Estimates for ideal, clean interfaces

We ran ML-predicted r2SCAN+rVV10 on the TiAl₃(101)/Sr₂TiO₄(001) interface (remark: this method failed a lab check: work of separation) and found that its work of separation is 1.14 J m⁻².

When the LaSF(001)/Ba₂MgWO₆(100) interface is calculated with ML-predicted r2SCAN+rVV10, the work of separation is 0.97 J m⁻².

We ran ML-predicted r2SCAN+rVV10 on the VTc(100)/Nb₃Ge(111) interface and found that its work of separation is 5.06 J m⁻².

We ran ML-predicted r2SCAN+rVV10 on the Cu₂ZnGeS₄(110)/RbIO₃(11-20) interface and found that its work of separation is 0.5 J m⁻².